Learned estimates of DFT results for materials that may not exist (not calculations):

CrCsO7V2 (#13), temperature: 300 K by ML-r2SCAN+U => frequency below which heat is carried (90%) 308 cm-1
ScY4P5 (Immm) by ML-r2SCAN => interband ε2 (3 eV) 9.2